Predictions of a model fitted to DFT for possibly hypothetical materials (not calculations).

Formula; Symmetry; Functional; Result
rhombohedral Ni13Ir2O16; R-3m; ML-r2SCAN+U; shear modulus 89 GPa
rhombohedral Na3(CO3)Cl(11-20); R-3c; ML-r²SCAN; ionization potential 4.69 eV
monoclinic MnCo6Si3; P21/m; ML-r²SCAN; estimated band gap 0.00 eV
orthorhombic EuCd11; Ibam; ML-r²SCAN; bulk modulus 54 GPa